Surrogate-model predictions

Crystal  Symmetry  System  Functional  Remark  Result
wurtzite aluminum nitride  -  N self-interstitial paired with a Ni interstitial defect (N_i–Ni_i)  estimated hybrid DFT (HSE06)  -  association energy (energy cost of separating the pair) for N_i′′′ + Ni_i× -> (N_i-Ni_i)′′′ 1.09 eV
monoclinic hafnium oxide  -  N-for-O substitution paired with a Sn-for-Hf substitution (N_O–Sn_Hf)  ML-estimated hybrid DFT (HSE06)  shallow levels aren't counted  ε(4+/3+) − Ev 1.08 eV
molybdenite (molybdenum disulfide)  P63/mmc, #194  Hf-for-Mo substitution paired with an Y-for-Mo substitution (Hf_Mo–Y_Mo)  ML-estimated hybrid DFT (HSE06)  -  association energy (energy cost of separating the pair) for neutral defects 0.33 eV
bixbyite In2O3  Ia-3  Hf on In's site next to interstitial Li  estimated hybrid DFT (HSE06)  -  association energy (energy cost of separating the pair) for Fermi level at the host's own trapped hole's level -0.34 eV
baddeleyite (zirconia)  -  Cd-for-Zr substitution paired with a Cl-for-O substitution (Cd_Zr–Cl_O)  surrogate hybrid DFT (HSE06)  -  association energy (energy cost of separating the pair) for n-type limit, EF = Ec 1 eV
bixbyite yttrium oxide  -  Zn-for-Y substitution paired with a Zr-for-Y substitution (Zn_Y–Zr_Y)  ML-predicted hybrid DFT (HSE06)  shallow levels aren't counted  Ec − ε(+/0) 4.79 eV
InGaZnO4  P2/m  Ag on Ga's site next to In on Ga's site, an ordered alloy  ML-estimated hybrid DFT (HSE06)  shallow levels aren't counted  ε(+/0) − Ev 0.48 eV
B1 magnesium oxide  -  Ba-for-Mg substitution paired with a Re-for-Mg substitution (Ba_Mg–Re_Mg)  surrogate hybrid DFT (HSE06)  -  association energy (energy cost of separating the pair) for Ba_Mg× + Re_Mg× -> (Ba_Mg-Re_Mg)× 0.2 eV